At the ML-HSE06 level, a (111)-oriented surface of NdBi$_{2}$O$_{4}$I (P4/mmm, tetragonal) (from the bulk band edges) (remark: 4f levels left out) shows an E$_{vac}$ − E$_{VBM}$ of 5.95 eV. At the ML-HSE06 + spin-orbit coupling level, an InAs$_{1-x}$P$_{x}$ (x = 0.4375)/AlAs$_{1-x}$Sb$_{x}$ (x = 0.375) heterostructure, (001) orientation, at the in-plane lattice constant of InP (remark: this method failed a lab check) shows a barrier height for holes going from InAs$_{0.5625}$P$_{0.4375}$ to AlAs$_{0.625}$Sb$_{0.375}$ of -0.02 eV. At the ML-HSE06 + spin-orbit coupling level, an In$_{x}$Ga$_{1-x}$As (x = 0.625)/Al$_{0.6875}$Ga$_{0.3125}$As$_{0.625}$Sb$_{0.375}$ heterostructure, (001) orientation, at the in-plane lattice constant of GaP (remark: this method failed a lab check) shows a barrier height for electrons going from In$_{0.625}$Ga$_{0.375}$As to Al$_{0.6875}$Ga$_{0.3125}$As$_{0.625}$Sb$_{0.375}$ of 0.27 eV. At the ML-r2SCAN level, the Cr-Cu-Pt-Au compound CrCuPt$_{3}$Au$_{3}$ (P4mm, tetragonal) shows an estimated bandgap energy of 0.00 eV. At the ML-r2SCAN level, Zr2Mn2Si (Cmmm) shows a bulk modulus B of 98 GPa. According to ML-r²SCAN+rVV10, ZrO(C$_{2}$O$_{4}$) (zirconyl oxalate) (P6$_{3}$22, hexagonal) has a formation energy from the elements of -2.04 eV/atom. According to ML-r2SCAN, CoSc2VN4 (Pmn21) has an estimated bandgap energy of 0.19 eV. According to ML-HSE06 + spin-orbit coupling, an In$_{x}$Al$_{1-x}$Sb (x = 0.0625)/indium arsenide heterostructure, (001) orientation, at the in-plane lattice constant of AlAs$_{0.375}$Sb$_{0.625}$ (remark: this method failed a lab check) has a barrier height for electrons going from In$_{0.0625}$Al$_{0.9375}$Sb to InAs of -1.20 eV. According to ML-r2SCAN, MgTi$_{4}$Nb$_{2}$Al$_{2}$N$_{4}$ (I-43m, cubic) has a formation energy from the elements of -1.22 eV/atom. According to ML-r²SCAN with hybrid band edges, amorphous Hf0.6Lu0.4O1.8 on InP (remark: a learned potential made the glass; this method failed a lab check) has a barrier height for electrons going from InP to Hf$_{0.6}$Lu$_{0.4}$O$_{1.8}$ of 2.65 eV. According to ML-r2SCAN, a neutral Hg vacancy in Hg2Pt3 (Immm) (Hg-rich) has a defect formation enthalpy ΔH$_{f}$ of 0.86 eV. According to ML-HSE06 + spin-orbit coupling, a zinc selenide/Al$_{0.25}$Ga$_{0.75}$As$_{0.8125}$Sb$_{0.1875}$ heterostructure, (001) orientation, at the in-plane lattice constant of GaAs (remark: this method failed a lab check) has a barrier height for holes going from ZnSe to Al$_{0.25}$Ga$_{0.75}$As$_{0.8125}$Sb$_{0.1875}$ of -1.12 eV. According to ML-r2SCAN, the Hf-Zr-Zn compound Hf$_{6}$Zr$_{4}$Zn$_{15}$ (P-3m1, trigonal) has a bulk modulus B of 116 GPa. According to ML-r²SCAN with HSE06 band edges, Mg$_\text{Al}$ in gallium aluminum nitride (GaAl$_{2}$N$_{3}$) (Cc, monoclinic) (remark: further charges may be stable) has a (0/-1) charge transition level above the VBM of 0.94 eV. At the ML-r2SCAN level, the (001) surface of Rb2VO2F3 (Pnma) shows a surface energy per unit area of 0.22 J/m². According to ML-r2SCAN, Ca$_{6}$VP$_{2}$O$_{12}$F$_{3}$ (Pna2$_{1}$, orthorhombic) has a formation energy from the elements of -3.32 eV/atom.